Surrogate-model predictions

## Ti (0001) on La-terminated La₂SiO₅ (010) (X1 oxyorthosilicate structure)
estimated r2SCAN+rVV10 results
remark: this method failed a lab check: a work of adhesion's change between two substrates
work of separation: 1.8 J/m²

## P6/mmm TiB₂ (10-11)/Fm-3m MgO (100) interface
estimated r2SCAN+rVV10 results
remark: this method failed a lab check: work of separation
work of separation: 0.8 J/m²

## Fm-3m TiN (100)/I2₁3 Hg₃S₂Cl₂ (100) interface
estimated r2SCAN+rVV10 results
remark: this method failed a lab check: work of separation
work of separation: 1.3 J/m²

## Pm-3m Fe₄N (110)/Fm-3m MgS (100) interface
estimated r2SCAN+rVV10 results
remark: this method failed a lab check: work of separation
work of separation: 1.5 J/m²

## R-3m RbTbSe₂ (10-14)/P6₃mc BeO (11-20) interface
estimated r2SCAN+rVV10 results
work of separation: 0.4 J/m²

## Pmmn TaNi₃ (001)/P6₃/mmc Hf₂S (0001) interface
estimated r2SCAN+rVV10 results
work of separation: 4.7 J/m²

## P63/mmc Ti2AlC(0001) on P63mc PbI2(0001)
estimated r2SCAN+rVV10 results
remark: this method failed a lab check: work of separation
work of separation: 1.5 J/m²

## Fm-3m CaF₂ (110)/R-3m CaCN₂ (01-12) interface
estimated r2SCAN+rVV10 results
work of separation: 1.1 J/m²

## P4mm BaTiO₃ (100)/P-43m Cu₃VSe₄ (100) interface
estimated r2SCAN+rVV10 results
work of separation: 1 J/m²

## R-3m PtCoO₂ (0001)/P6₃/mmc AuSn (0001) interface
estimated r2SCAN+rVV10 results
work of separation: 3.8 J/m²

## Fm-3m Rh(111) on P63/mmc Ru(10-10)
estimated r2SCAN+rVV10 results
work of separation: 5.3 J/m²

## I4/mmm HfH₂ (101)/Cmc2₁ Zn₂PN₃ (100) interface
estimated r2SCAN+rVV10 results
remark: this method failed a lab check: work of separation
work of separation: 1.6 J/m²

## R-3m MgAl2Se4(0001) on Pnma Ca2Si(011)
estimated r2SCAN+rVV10 results
work of separation: 0.4 J/m²

## Cmcm AgCuS (010)/R-3m TlBiS₂ (01-12) interface
estimated r2SCAN+rVV10 results
work of separation: 0.6 J/m²

## Pm-3m ScPt (110)/R-3m NaTmS₂ (10-14) interface
estimated r2SCAN+rVV10 results
remark: this method failed a lab check: work of separation
work of separation: 1.3 J/m²

## Fm-3m Rb₂S (110)/F-43m ZnS (110) interface
estimated r2SCAN+rVV10 results
work of separation: 0.7 J/m²

## P63/mmc PtSn(10-11) on Pnnm PtO2(110)
estimated r2SCAN+rVV10 results
remark: this method failed a lab check: work of separation
work of separation: 2.6 J/m²

## Pm-3m YB₆ (110)/F-43m LiZnP (110) interface
estimated r2SCAN+rVV10 results
remark: this method failed a lab check: work of separation
work of separation: 1.7 J/m²

## P4/mmm CoPt (001)/P4₂/mnm CrO₂ (101) interface
estimated r2SCAN+rVV10 results
work of separation: 3.1 J/m²

## I4/mmm TiGa3(112) on Fm-3m HfB12(110)
estimated r2SCAN+rVV10 results
work of separation: 3.3 J/m²

## Pm-3m LuMg (110)/Fm-3m Cu (111) interface
estimated r2SCAN+rVV10 results
work of separation: 3 J/m²

## Pm-3m NbIr3(111) on P21/c MoO2(010)
estimated r2SCAN+rVV10 results
work of separation: 2.8 J/m²

## Pt3Sn(111) on ZrO2(110) (polar orthorhombic hafnia structure)
estimated r2SCAN+rVV10 results
remark: this method failed a lab check: a work of adhesion's change between two substrates
work of separation: 1.5 J/m²

## Fm-3m Co₂MnSi (211)/Fm-3m Rb₂O (111) interface
estimated r2SCAN+rVV10 results
remark: this method failed a lab check: work of separation
work of separation: 0.7 J/m²

## Im-3m Cs (100)/F-43m LiAlGe (110) interface
estimated r2SCAN+rVV10 results
remark: this method failed a lab check: work of separation
work of separation: 0.6 J/m²

## I4₁md NbAs (103)/R-3m Th₃N₄ (0001) interface
estimated r2SCAN+rVV10 results
remark: this method failed a lab check: work of separation
work of separation: 1.4 J/m²

## P42/ncm AuBr(001) on P42/mnm FeGa3(001)
estimated r2SCAN+rVV10 results
work of separation: 0.4 J/m²

## Cmce CoGe₂ (110)/Cmc2₁ BaMgF₄ (010) interface
estimated r2SCAN+rVV10 results
remark: this method failed a lab check: work of separation
work of separation: 0.5 J/m²

## Pm-3m FeNi₃ (100)/P4/mbm RbAlF₄ (001) interface
estimated r2SCAN+rVV10 results
remark: this method failed a lab check: work of separation
work of separation: 0.2 J/m²

## P2₁3 FeSi (100)/Fm-3m MgO (100) interface
estimated r2SCAN+rVV10 results
work of separation: 1.7 J/m²

## Pm-3m Sr₃SnO (100)/Pm-3n Mo₃Si (100) interface
estimated r2SCAN+rVV10 results
work of separation: 2.5 J/m²

## P63/mmc Ti(10-10) on C2/m Ga2O3(100)
estimated r2SCAN+rVV10 results
remark: this method failed a lab check: work of separation
work of separation: 2.3 J/m²